Values estimated by a neural network for materials that may not exist (not calculations).

| Crystal | Space group | Theory | Resistivity times mean free path along best axis [×10⁻¹⁶ Ω m²] |
|---|---|---|---|
| hexagonal Mg₄Cu₇Ni₄Ru | P6̄ | ML-r²SCAN | 12 |
| tetragonal LaBa₂Pt₃ | P4/mmm | ML-r²SCAN | 19 |
| hexagonal BaNi₉P₅ | P6₃/mmc | ML-r²SCAN | 17 |
| YPd6Rh | P4/mmm | ML-r²SCAN | 13 |
| monoclinic Ba₃AgAu | C2/m | ML-r2SCAN+rVV10 | 31 |
| orthorhombic Nb₄Cu₂S | Cmcm | ML-r²SCAN | 15 |
| triclinic NiRhTe₂ | P1̄ | ML-r²SCAN | 16 |
| monoclinic Ca₁₀YSi₆Sn₂Rh₁₆ | Cm | ML-r²SCAN | 19 |
| Cu5SeS4 | R-3m | ML-r2SCAN+rVV10 | 14 |
| tetragonal Pt₃Si | I4/mmm | ML-r²SCAN | 21 |
| CuSi4AgPt3 | P3m1 | ML-r²SCAN | 12 |
| orthorhombic Zr₅ScAl₄Cu₈Ag | Pmmn | ML-r²SCAN | 17 |